Estimates, from a fitted model

# ML-estimated band gap [eV]; ML-estimated heat of formation [eV/atom]; ML-estimated Debye temperature [K]; ML-estimated indentation hardness [GPa]; ML-estimated volume per atom [Å³/atom]
Ca2MgMoO6: 2.75 -2.9 565 8.7 11.52
Y3AgGeSe7 (P63): 1.91 -1.4 238 3.74 23.7
Li2Ge2S5: 3.28 -0.8 295 2.38 21.3
MgCd2Hg2Se5: 1.18 -0.65 166 0.92 27.7
NaSi2BiO6: 4.04 -2.5 398 5.9 13.16
K2RbAs: 0.85 -0.46 180 0.64 35.7
HfTl2Se2.85S0.15: 0.96 -1.0 144 0.94 27.6
Ag6CsKSe6Sn: 1.30 -0.52 152 0.90 26.2
V3P2Ag3O14: 2.21 -2.0 347 4.40 12.22
NaSnPS4: 2.52 -0.66 218 1.11 24.0
NaGa(SeO4)2: 4.59 -1.3 346 3.77 12.99
Cu4Na4SnSe6: 1.39 -0.69 217 1.45 21.6
BaSiH6O6: 6.47 -1.9 376 1.91 10.03
C3N2SeCl: 2.77 0.32 191 1.43 16.85
Cs2Sn3Sb2Se0.05S9.95: 2.24 -0.67 185 1.01 28.3
NaSi2P3: 1.98 -0.41 387 5.9 20.6
BaErAgS2.1Se0.9: 2.37 -1.8 240 2.33 24.5
Cu0.08K0.92GdS2: 2.97 -2.1 264 2.10 25.9
LuP2SN3Cl10: 3.48 -0.8 159 1.02 26.7
RbErSiS4: 3.57 -1.7 228 2.43 25.3
Ca0.25Sr2.75N4: 0.68 -0.66 334 3.72 18.23
BaGeS2: 2.59 -1.4 224 1.72 27.1
K0.02Cs0.98Au3S2 (P-3m1): 2.36 -0.45 98.5 0.85 28.2
CsNbS2O7: 3.80 -2.0 259 2.95 16.73
TiO(BrO3)2: 3.56 -0.77 300 2.98 14.32
WS1.01Se0.99 (#194): 1.77 -0.77 250 5.3 18.88
Ba3Ho1.9Nd0.1P4S16 (#60): 3.28 -1.4 242 2.29 24.8
Sr0.2Sm0.8TaO4: 4.54 -3.5 409 7.2 13.06
Gd2CdS4: 2.51 -1.9 237 2.70 25.1
ZnIn2Se3.4Te0.6: 1.73 -0.68 201 1.86 27.8
Zn0.9Co0.1Ga2Se4 (#121): 2.26 -0.77 259 3.16 23.9
Ba2NiMoSe6: 0.38 -1.1 194 2.48 25.0